crystal, space group, theory, remark, result
Rb2BGdS4, P-3m1, ML-r²SCAN+rVV10, -, m_e* (∥ ab) 0.75 m0
Na(110)/LaInO3(010) (orthorhombic perovskite type) stack, -, ML-r²SCAN+rVV10, this method failed a lab check, equilibrium wetting angle θ_eq 0 degrees
Sc-Zn-Ag compound ScZnAg, P-62m, ML-DFT (r2SCAN), -, elastic stiffness C44 53.5 GPa
strontium iron fluoride SrFe2F8, C2, ML-r²SCAN+U and HSE06, -, maximum thickness-shear electromechanical coupling coefficient k² 7.2 %